Estimates for ideal, clean interfaces

formula  functional  remark  work of separation [J/m²]
hexagonal NiSb (0001) grown on orthorhombic Ca$_{3}$GeO (110)  ML-predicted r²SCAN+rVV10  this method failed a lab check: work of separation  2.18
cubic Ca$_{3}$SnO (110) grown on orthorhombic Ag$_{2}$BaSnS$_{4}$ (001)  ML-predicted r²SCAN+rVV10  -  1.1